Estimates, from a fitted model

Each compound, then its ML-estimated compression modulus [GPa]
Gd2SnPt2 (Immm), 110
Mn₀.₈₁Fe₀.₁₉NiGe, 130
NdSr₂SbS₆ (P2₁/c), 53
SBr₂, 9
LaV3C15S9F15 (P63/m), 11
InMg₂Dy, 51
VCO₃, 130
BeSiAs₂, 90